formula, functional, remark, E_form [eV per atom]
amorphous Ge43Sb23Se34, ML-r²SCAN+D3, a learned potential made the glass, -0.03
amorphous Si94Sc6 oxynitride with 35% N, ML-r2SCAN meta-GGA, a learned potential made the glass, -2.20
melt-quenched amorphous Si₁₇.₅Y₁₄Ta₃.₅O₆₄.₉, ML-r2SCAN meta-GGA, a learned potential made the glass, -3.28
melt-quenched amorphous Ga7Si14S79 (at.%), ML-r²SCAN+D3, a learned potential made the glass, -0.31
melt-quenched amorphous (SiO2)0.718(Ta2O5)0.282, ML-r2SCAN meta-GGA, a learned potential made the glass, -2.92
melt-quenched amorphous La0.35Si0.35Ta0.3O1.412N0.375, ML-r2SCAN meta-GGA, a learned potential made the glass, -2.81
amorphous Sb48Al27Sr25 oxide, ML-r2SCAN meta-GGA, a learned potential made the glass, -2.49
melt-quenched amorphous Si51Sb7Se31S11 (at.%), ML-r²SCAN+D3, a learned potential made the glass, -0.24
amorphous La74Ta20Si6 oxide, ML-r2SCAN meta-GGA, a learned potential made the glass, -3.41
melt-quenched amorphous Si0.66Y0.3Al0.04O1.198N0.421, ML-r2SCAN meta-GGA, a learned potential made the glass, -2.65
melt-quenched amorphous Si₃₁.₅₁Y₄.₈₂Ti₀.₇₄O₄₅.₃₁N₁₇.₆₂, ML-r2SCAN meta-GGA, a learned potential made the glass, -2.43
amorphous Si83Y17 oxide, ML-r2SCAN meta-GGA, a learned potential made the glass, -3.05
amorphous Sr48Ta27Si25 oxide, ML-r2SCAN meta-GGA, a learned potential made the glass, -3.17
melt-quenched amorphous (La2O3)0.303(SiO2)0.485(Al2O3)0.212, ML-r2SCAN meta-GGA, a learned potential made the glass, -3.35
melt-quenched amorphous (Y2O3)0.47(Al2O3)0.44(La2O3)0.09, ML-r2SCAN meta-GGA, a learned potential made the glass, -3.46
melt-quenched amorphous Si30Sb13Te46Se11 (at.%), ML-r²SCAN+D3, a learned potential made the glass, -0.04
melt-quenched amorphous Ge9Sb7Te67S17 (at.%), ML-r²SCAN+D3, a learned potential made the glass, 0.02
melt-quenched amorphous Ge23As24Se53 (at.%), ML-r²SCAN+D3, a learned potential made the glass, -0.08
melt-quenched amorphous Ga21Ge13Te66 (at.%), ML-r²SCAN+D3, a learned potential made the glass, -0.10
melt-quenched amorphous As4Sb18Te78 (at.%), ML-r²SCAN+D3, a learned potential made the glass, 0.06
melt-quenched amorphous Ge11As20Te45Se24 (at.%), ML-r²SCAN+D3, a learned potential made the glass, 0.03
melt-quenched amorphous Ta0.47Si0.44La0.09O1.62N0.38, ML-r2SCAN meta-GGA, a learned potential made the glass, -2.59
melt-quenched amorphous Si0.39Al0.31Sc0.16Ti0.14O1.156N0.406, ML-r2SCAN meta-GGA, a learned potential made the glass, -2.59
melt-quenched amorphous (SiO2)0.515(SrO)0.287(Y2O3)0.108(La2O3)0.09, ML-r2SCAN meta-GGA, a learned potential made the glass, -3.34